Estimates, from a fitted model

Columns: ML-estimated elastic stiffness c_11 [GPa]; ML-estimated volume per atom [Å³ per atom]; ML-estimated shear modulus G [GPa]
Ni0.8Pb0.2 = 202 12.94 52
Cr2.8Pt1.2 = 325 13.24 93
LuNaF4 = 137 12.54 33.9
Si7Pt4S4 = 204 16.96 54
K6Ag3Bi5Cl24 = 31.0 28.5 7.9
Al0.8Sc0.3792Co5.9408W0.88 = 273 11.97 83
Pd0.9Pt0.1 = 255 14.81 53
Zn3Al2Tb2Si3O15 = 225 11.28 66
Dy0.5Ho0.5C0.94 = 207 16.47 64
Hf0.75Ti0.25Si0.967 = 281 16.49 103
V0.47Pd0.53 = 304 14.17 76
Ru4YSb12 = 176 23.2 52
Mo3P7 = 326 14.66 126
Ti0.33Cr0.67 = 296 13.91 76
TiP2 = 269 14.40 99
SI6 = 12.5 40.8 4.84
Zn4Hf2As2O13 = 182 12.52 47.5
CaKF3 (No. 221) = 113 16.84 28.3
Re0.21V0.79C2 = 485 9.04 174
Cd2Ge = 90 22.7 25.9
SeF6 = 8.9 14.77 4.27
Fe0.4Mn0.6 = 173 12.17 76
PbHNi (No. 229) = 124 13.33 29.6
Cd0.2In0.8 = 52 25.2 7.1